Estimated by a model fitted to DFT

When Pm-3m TaIr3(111) on Pm-3m TmIn3(111) is calculated with estimated r²SCAN+rVV10, the work per unit area to separate the interface into two free surfaces is 3.4 J/m2.

When Fm-3m Cu (100) on Pbcn Mo$_{2}$C (010) is calculated with estimated r²SCAN+rVV10, the work per unit area to separate the interface into two free surfaces is 3.5 J/m2.

We ran estimated r²SCAN+rVV10 on Fm-3m LaS (100) on P6$_{3}$/mmc SrCuAs (10-10) (remark: this method failed a lab check: work of separation) and found that its work per unit area to separate the interface into two free surfaces is 1.1 J/m2.

When Fm-3m Ag(100) on P6/mmm ZrB2(11-20) is calculated with estimated r²SCAN+rVV10, the work per unit area to separate the interface into two free surfaces is 2.6 J/m2.

We ran estimated r²SCAN+rVV10 on I4/m Nb$_{5}$Se$_{4}$ (100) on R-3m ScAlCO (01-12) (remark: this method failed a lab check: work of separation) and found that its work per unit area to separate the interface into two free surfaces is 0.4 J/m2.

When P-3m1 Ni2In3(0001) on Pm-3m TaIr3(110) is calculated with estimated r²SCAN+rVV10, the work per unit area to separate the interface into two free surfaces is 4.1 J/m2.

We ran estimated r²SCAN+rVV10 on P6$_{3}$/mmc Mg (10-10) on P4$_{2}$/mnm MgTa$_{2}$O$_{6}$ (101) (remark: this method failed a lab check: work of separation) and found that its work per unit area to separate the interface into two free surfaces is 0.9 J/m2.

We ran estimated r²SCAN+rVV10 on F-43m GaP (111)B on P-3m1 Tm$_{2}$O$_{2}$S (0001) and found that its work per unit area to separate the interface into two free surfaces is 1 J/m2.

We ran estimated r²SCAN+rVV10 on I41/amd TaBO4(110) on Fd-3m Ge(111) and found that its work per unit area to separate the interface into two free surfaces is 0.6 J/m2.

We ran estimated r²SCAN+rVV10 on Fm-3m CoSi2(111) on I4/mmm MoSi2(001) and found that its work per unit area to separate the interface into two free surfaces is 3 J/m2.

When Pt (001) on an O-terminated PtCoO$_{2}$ (01−11) substrate is calculated with estimated r²SCAN+rVV10 (remark: this method has passed no lab check, and failed one on pairs that react), the reversible work per unit area to separate the interface into two free surfaces is 2.3 J/m2.

When I4/mmm Gd$_{2}$BiO$_{2}$ (101) on P-3m1 CaI$_{2}$ (0001) is calculated with estimated r²SCAN+rVV10 (remark: this method failed a lab check: work of separation), the work per unit area to separate the interface into two free surfaces is 0.2 J/m2.